Surrogate-model predictions

ML-estimated r2SCAN+rVV10 predicts that La₃TaO₇(001) with a Hf₅Si₃(101̄0) overlayer (remark: this method failed a lab check: work of separation) has an ideal work of separation (W_sep) of 2 J m-2.
ML-estimated r2SCAN+rVV10 predicts that HgCdTe₂(112) [zincblende (110)] with a Ga₂Se₃(010) overlayer has an ideal work of separation (W_sep) of 0.3 J m-2.
ML-estimated r2SCAN+rVV10 predicts that LaCrO₃(001) with an YScO₃(001) overlayer has an ideal work of separation (W_sep) of 3.2 J m-2.
ML-estimated r2SCAN+rVV10 gives K₂PtS₂(001) with a PaN(100) overlayer (remark: this method failed a lab check: work of separation) an ideal work of separation (W_sep) of 0.8 J m-2.
ML-estimated r2SCAN+rVV10 gives Zr(0001) bonded to δ-MoN-structured MoN(101̄0) (remark: this method has passed no lab check, and failed one on pairs that react) a separation work of 4.2 J m-2.
ML-estimated r2SCAN+rVV10 predicts that Rh(110) with a WB₂(0001) overlayer has an ideal work of separation (W_sep) of 5.9 J m-2.
ML-estimated r2SCAN+rVV10 gives Ti₃InN(100) with a Nb(110) overlayer an ideal work of separation (W_sep) of 3.8 J m-2.
ML-estimated r2SCAN+rVV10 gives Lu(101̄1) with a TaRu(101) overlayer an ideal work of separation (W_sep) of 3.7 J m-2.
ML-estimated r2SCAN+rVV10 gives Cmcm TiSi2(021) on I4/mmm WSi2(101) an ideal work of separation (W_sep) of 2.8 J m-2.
ML-estimated r2SCAN+rVV10 gives P4/mmm MnPd(101) on I4/mcm Mo2B(001) an ideal work of separation (W_sep) of 4 J m-2.
ML-estimated r2SCAN+rVV10 gives AlP(111)A with a WSi₂(110) overlayer (remark: this method failed a lab check: work of separation) an ideal work of separation (W_sep) of 1.8 J m-2.
ML-estimated r2SCAN+rVV10 gives IrAs₃(110) with a SrMg(110) overlayer (remark: this method failed a lab check: work of separation) an ideal work of separation (W_sep) of 2.5 J m-2.
ML-estimated r2SCAN+rVV10 gives cubic ZrO₂(110) with a Ca₂SiO₄(010) overlayer an ideal work of separation (W_sep) of 1.7 J m-2.
ML-estimated r2SCAN+rVV10 gives HfMo₂(111) with a Cu(110) overlayer an ideal work of separation (W_sep) of 3.9 J m-2.
ML-estimated r2SCAN+rVV10 gives Be(0001) bonded to delafossite-structured PdCoO₂(011̄2) (remark: this method has passed no lab check, and failed one on pairs that react) a separation work of 2.8 J m-2.
ML-estimated r2SCAN+rVV10 gives Pnma Cr3C(001) on P4/nmm HfSiS(001) an ideal work of separation (W_sep) of 2.5 J m-2.
ML-estimated r2SCAN+rVV10 predicts that Au(001) bonded to rock salt-structured SrO(110) (remark: this method failed a lab check: a work of adhesion's change between two substrates) has a separation work of 1.2 J m-2.
ML-estimated r2SCAN+rVV10 gives ErAs(100) with a HoRh(111) overlayer an ideal work of separation (W_sep) of 2.1 J m-2.
ML-estimated r2SCAN+rVV10 predicts that PaIr₃(100) with a ScRh₃(111) overlayer has an ideal work of separation (W_sep) of 4.4 J m-2.
ML-estimated r2SCAN+rVV10 predicts that BaNbO₃(110) with a CuS₂(110) overlayer has an ideal work of separation (W_sep) of 2 J m-2.
ML-estimated r2SCAN+rVV10 gives Rh(001) bonded to wolframite-structured MgWO₄(1̄11) (remark: this method failed a lab check: a work of adhesion's change between two substrates) a separation work of 1.3 J m-2.
ML-estimated r2SCAN+rVV10 gives Y₃GaO₆(110) with an Y₃TaO₇(100) overlayer an ideal work of separation (W_sep) of 1.7 J m-2.
ML-estimated r2SCAN+rVV10 predicts that Pnma SrRuO3(010) on Pnnm CrB4(101) has an ideal work of separation (W_sep) of 3.3 J m-2.
ML-estimated r2SCAN+rVV10 predicts that cubic NbN(100) with a Bi₄Se₃(0001) overlayer has an ideal work of separation (W_sep) of 0.9 J m-2.